Estimates, from a fitted model

For each compound: ML-estimated band gap [electron volts]; ML-estimated θ_D [K]; ML-estimated volume per atom [Å³]; ML-estimated formation enthalpy [eV/atom]; ML-estimated melting point [kelvin]
B₀.₁₅C₀.₈₅: 3.03 1500 6.34 0.10 2100
S0.79CdTe0.21: 1.85 200 26.6 -0.70 1500
LaAsI₅O₁₆: 4.17 240 15.72 -0.90 830
CsHg(PS₃)Cl₂: 3.21 150 28.8 -0.91 690
SiNF: 6.93 640 11.81 -2.20 1300
Ce₀.₉₇Gd₀.₀₃O₂: 3.23 450 13.29 -3.81 2900
NaAl5MnO9: 5.01 600 11.50 -3.17 1800
Ba0.94Zn0.06GdCuTe3: 1.30 180 30.6 -1.39 1400
W₀.₆Nb₀.₄O₃: 3.18 310 15.97 -2.40 1500
Tm₁.₈₄La₀.₁₆O₃: 5.51 390 14.67 -3.92 2600
CrHo₀.₉₆O₃Sb₀.₀₄: 3.16 530 10.97 -3.18 2600
TiSn0.3Zn0.7O3: 2.99 480 11.13 -2.65 1500
LaEuAgS₃: 1.99 250 24.1 -1.92 1600
W₀.₂Mo₀.₈S₂: 1.97 300 17.68 -0.96 1500
LiP3H2O9: 7.98 450 11.24 -2.19 710
Si₂Ru: 0.83 600 13.81 -0.50 1800
thallium(I) selenite: 3.34 150 19.79 -0.91 740
LiGa₀.₉₇Al₀.₀₃Se₂ [#122]: 3.29 260 22.9 -1.06 1200
Se0.97S0.03: 1.92 150 27.7 0.03 460
Ba3AlBrO4: 5.00 280 19.72 -3.13 1900
MnZnGe₂N₃.₈O₀.₂: 2.66 520 12.21 -0.45 1600
Bi₂Te₁.₈₁₉₉S₁.₁₁₉₂I₀.₀₁₉₆Br₀.₀₀₀₄: 0.30 170 31.0 -0.23 910
SrMg₂As₂: 1.69 350 25.0 -1.08 1800
ScZnS₃Cu: 1.92 330 18.14 -1.31 1400
KCeCdSe₃: 2.28 180 30.0 -1.59 1400
Li₀.₄₅Na₀.₁₅Sn₂As₂: 0.82 220 25.5 -0.23 790
K₃Gd₃Si₃WS₁₄: 2.59 240 24.1 -1.50 1300
Cs₆RbMg₃I₁₃: 4.67 100 46.9 -1.61 750
CeK9Te6 [I4/m]: 1.92 160 40.5 -1.31 1100
YHO2: 5.80 470 11.12 -2.92 1600
CsAgSe: 1.72 140 32.6 -0.83 1000
AgGaSe₄Sn: 1.57 190 26.1 -0.49 1000